These calculated values have been blurred a little, so none is exact.

Applied to the Mg–vacancy complex (MgAl–VAl) in alpha-Al2O3 (R-3c, No. 167) (remark: Mg_Al–v_Al can rearrange into a lower defect), approximate r²SCAN gives the transition level ε(−/2−) measured from the VBM as 1.56 eV.
Turning to Mg migration by the vacancy mechanism in Ru (P63/mmc, hcp, on Ru's site, paired with a vacancy of Ru), the approximate r²SCAN highest transition-state energy among solute hops amounts to about 0.57 eV.
The approximate r²SCAN+rVV10 with HSE06 band edges VBO (film − the substrate) for P42/nmc HfO2(001) on Pnma Ca2Sn(001) is -5.39 eV.
The approximate r²SCAN impurity segregation energy (interface minus bulk Si0.75Ge0.25) for Br as an interstitial at the interface of Si0.75Ge0.25 on Si(110) (1.19×10¹⁴ per cm²) (remark: another sort of site lies lower; the alloy is an ordered stand-in) is 0.10 eV.
Estimated impurity segregation energy (interface minus bulk GaAs) for Te in place of As at the interface of In0.25Ga0.75As on GaAs(001) (1.56×10¹⁴ per cm²) (approximate HSE06): -0.12 eV.
Our approximate r²SCAN estimate of the migration barrier for 3D diffusion for diffusion of Al-site Fe via Al vacancies in AlAs (charge state -3, unpaired electrons: 5) is 2.19 eV.
The approximate r²SCAN prediction for the impurity segregation energy (interface minus bulk Si0.5Ge0.5) of Br as an interstitial at the interface of Si0.5Ge0.5 on Ge(001) (0.78×10¹⁴ per cm²) (remark: the alloy is an ordered stand-in) is 0.1 eV.
Turning to R-3c NdAlO3(01-12) on Pna2_1 CdP2(100) (remark: 4f levels left out), the approximate r²SCAN+rVV10 with HSE06 band edges VBO (film − the substrate) amounts to about -1.64 eV.
At the approximate HSE06 level, the migration barrier for 3D diffusion for In migration by the interstitial mechanism in Ge (Fd-3m, diamond-cubic, charge +1) is 1.50 eV.
Based on approximate r²SCAN+rVV10, the ideal work of separation for P42/mnm RuO2(100) on Im-3m W(110) is estimated at about 5.2 J m-2.
For Fm-3m K2S(110) on Ima2 Ca2Al2O5(010), the approximate r²SCAN+rVV10 with HSE06 band edges VBO (film − the substrate) is 0.37 eV.
If approximate HSE06 is used for Si_Al or Si_In at the In0.5Al0.5As/InP(001) interface (1.43×10¹⁴ cm⁻²), the resulting impurity segregation energy (interface minus bulk In0.5Al0.5As) is -0.22 eV.
Here the energy of the lowest-lying structure found with net charge 0 and pair distance 3.75 Å, referenced to the closest pair for the F–Sc complex (FO–ScZr) in baddeleyite (ZrO2) is given by approximate r²SCAN as 0.18 eV.
The interstitial site energy in the bulk-like region of GaP, referenced to the main interfacial site obtained with approximate r²SCAN for interstitial O at the GaP/Si(001) interface (1.69×10¹⁴ cm⁻²) is about 1.6 eV.
The table lists the approximate r²SCAN+rVV10 ideal work of separation for I4_1/amd TiO2(101) deposited on Cmc2_1 K2S3(100) as about 0.12 J m-2.
Density functional theory with approximate r²SCAN puts the Eb (solute–vacancy, positive = attractive) for Re migration by the vacancy mechanism in Ta (Im-3m, bcc, on Ta's site, paired with a vacancy of Ta) at 0.26 eV.
